Machine-learning estimates for real and hypothetical materials (not first-principles results).

Calculations on trigonal Cs2SiTeS2 (P-31m, #162) with ML-r2SCAN+rVV10 yield a mean electron mass of 1.05 m_e.